Rough figures, taken from calculations and perturbed at random

hexagonal La2O3 (No. 164), nitrogen diffusing interstitially, q=-3 by approximate r2SCAN -> (0 0 1) in-plane migration barrier 1.04 eV
BAs (F-43m), Li migration by the interstitial mechanism, zinc-blende, charge +1 by approximate r2SCAN -> migration barrier for 3D diffusion 1.57 eV
zinc-blende ZnTe (No. 216), iron diffusing interstitially, q=+1, unpaired electrons: 3 by approximate r2SCAN (remark: The search reached its limit of time before it had tried every likely hop, so a lower path is likelier than usual) -> migration barrier for 3D diffusion 0.08 eV
α-quartz GeO2 (No. 152), vacancy-mediated chlorine diffusion on the oxygen sublattice, q=+1 by approximate r2SCAN -> migration barrier along [0 0 1] 3.52 eV
3C-SiC (No. 216), vacancy-mediated tin diffusion on the silicon sublattice, q=-1, unpaired electrons: 1 by approximate r2SCAN (remark: The final single points moved r2SCAN's barrier by -0.13 eV, so it depends on the k-points, or on which electronic state a run finds; At the lowest form or the saddle a carrier is only weakly bound, and spreads over much of the supercell) -> migration barrier for 3D diffusion 4.17 eV
ZrSiO4 (I41/amd), Mn migration by the interstitial mechanism, zircon-type, charge 0, unpaired electrons: 3 by approximate HSE06 -> migration barrier along [0 0 1] 0.03 eV
β-Si3N4 (No. 176), iron diffusing interstitially, q=0, unpaired electrons: 2 by approximate HSE06 -> migration barrier along [0 0 1] 0.19 eV
wurtzite ZnO (No. 186), molybdenum diffusing interstitially, q=+3, unpaired electrons: 3 by approximate r2SCAN (remark: In r2SCAN a form with the displaced host atom further from the guest, or the host further rearranged, lies up to 0.2 eV below the lowest compact form) -> (0 0 1) in-plane migration barrier 0.75 eV
cuprite Cu2O (No. 224), molybdenum diffusing interstitially, q=+2 by approximate r2SCAN (remark: The search reached its limit of time before it had tried every likely hop, so a lower path is likelier than usual) -> migration barrier for 3D diffusion 1.32 eV
bulk 2H-MoS2 (No. 194), hafnium diffusing interstitially, q=0 by approximate HSE06 (remark: In r2SCAN a form with the displaced host atom further from the guest, or the host further rearranged, lies up to 0.3 eV below the lowest compact form; If the spin changes on the way, to 2 unpaired electrons, the barrier in r2SCAN could be as low as 1.14 eV) -> (0 0 1) in-plane migration barrier 1.43 eV
BN (P63/mmc), Co migration by the interstitial mechanism, hexagonal, charge 0, unpaired electrons: 1 by approximate HSE06 -> (0 0 1) in-plane migration barrier 0.2 eV
LaAlO3 (R-3c), Ge migration by the interstitial mechanism, rhombohedral, charge 0 by approximate r2SCAN (remark: r2SCAN's barrier changed by -0.39 eV from the smaller supercell to the larger, so it may not be converged in the cell's size) -> migration barrier for 3D diffusion 1.72 eV
bixbyite In2O3 (No. 206), vacancy-mediated gallium diffusion on the indium sublattice, q=-3 by approximate HSE06 -> migration barrier for 3D diffusion 2.16 eV
CdTe (F-43m), N migration by the interstitial mechanism, zinc-blende, charge +1, unpaired electrons: 2 by approximate r2SCAN -> migration barrier for 3D diffusion 0.99 eV
bixbyite Sc2O3 (No. 206), carbon diffusing interstitially, q=-2 by approximate r2SCAN -> migration barrier for 3D diffusion 1.98 eV
Al2O3 (R-3c), Zr migration by the vacancy mechanism, corundum, on Al's site, paired with a vacancy of Al, charge -2 by approximate r2SCAN -> migration barrier for 3D diffusion 2.57 eV